Compound, Symmetry, System, Theory, Frequency below which heat is carried (90%) [cm-1]
Ba4S6Zr, "R-3c, No. 167", at 300 K, ML-r2SCAN+rVV10, 100
Ca3La2P6U, "C2/m, No. 12", at 300 K, ML-r2SCAN+rVV10, 117
KNdSe2, "P3m1, No. 156", at 300 K, ML-r2SCAN+rVV10, 106
Cu3NpS3, "R-3, No. 148", at 300 K, ML-r²SCAN, 73.3
AgAlTe4Zn2, "I-42m, No. 121", at 300 K, ML-r2SCAN+rVV10, 67.1
Sr2B2S6, P21/c, at 300 K, ML-r2SCAN+rVV10, 111
LaPrGd6S12, P21/m, at 300 K, ML-r²SCAN, 102
AgBiO8W2, "P2/c, No. 13", at 300 K, ML-r²SCAN, 406
B3CaCrS7, "Cmme, No. 67", at 300 K, ML-r2SCAN+U, 292
Cl8Mo2N, "P2/c, No. 13", at 300 K, ML-r2SCAN+U+rVV10, 131
LuO4Y, "Cm, No. 8", at 300 K, ML-r²SCAN, 170
Ag2AlS4Sb, "Pmn2_1, No. 31", at 300 K, ML-r²SCAN, 113
Ca6NP3, "R-3, No. 148", at 300 K, ML-r2SCAN+rVV10, 135
CsNaP2Zn2, "Pm, No. 6", at 300 K, ML-r2SCAN+rVV10, 131
Ba2CaIn2As4, C2/m, at 300 K, ML-r2SCAN+rVV10, 98
Al8CuDy2O16, "P2_1/c, No. 14", at 300 K, ML-r²SCAN, 337
Cd3Ge2MgO8, "C2/c, No. 15", at 300 K, ML-r²SCAN, 149
As2Ca2Sr, "P-3m1, No. 164", at 300 K, ML-r2SCAN+rVV10, 129
As3BrSn2, "C2/c, No. 15", at 300 K, ML-r2SCAN+rVV10, 102
Bi3S4SbSe4, "Cm, No. 8", at 300 K, ML-r2SCAN+rVV10, 83
Cl2FSb, "Cc, No. 9", at 300 K, ML-r²SCAN, 174
MnCrSbO6, P6222, at 300 K, ML-r2SCAN+U, 208
Ba2Bi2O2Te3, "C2/m, No. 12", at 300 K, ML-r2SCAN+rVV10, 116
CuS2Y, "P-1, No. 2", at 300 K, ML-r²SCAN, 104
HfNbPSe10, "P31c, No. 159", at 300 K, ML-r2SCAN+rVV10, 85
AgGdTe2, "R-3m, No. 166", at 300 K, ML-r2SCAN+rVV10, 103
Ca6Mg6N4S3Se3, "I4/mmm, No. 139", at 300 K, ML-r2SCAN+rVV10, 305
CuO10PSn2V, "C2/c, No. 15", at 300 K, ML-r²SCAN, 214
Be2SSe, "I-42d, No. 122", at 300 K, ML-r²SCAN, 182
Ba2ErO6Ta, "I4/m, No. 87", at 300 K, ML-r²SCAN, 309
F6MnPbZn, "P312, No. 149", at 300 K, ML-r2SCAN+U, 176
Ca3Ge2MgO8, "C2/c, No. 15", at 300 K, ML-r²SCAN, 320